Output of a DFT surrogate for real and hypothetical materials (not calculations):

Co2Sc2MgO8 (C2, monoclinic); ML-r²SCAN+U; predicted band-gap deformation potential dE_g/d ln V: 1.04 eV
GaNiO3 (P-1, triclinic); ML-r²SCAN shifted to the HSE06 gap; refractive index at 589 nm: 2.92
Ir2YB2 (Fddd, orthorhombic), (010) surface plane; ML-r²SCAN; isotropic part of the surface stress tensor (positive for tension): 2.12 N/m
MgAuAgSc (F-43m, cubic); ML-r²SCAN; lowest plasmon energy: 11.1 eV